1. BaYFeIrO6 [#4]: ML-r2SCAN meta-GGA high-frequency relative permittivity 7.95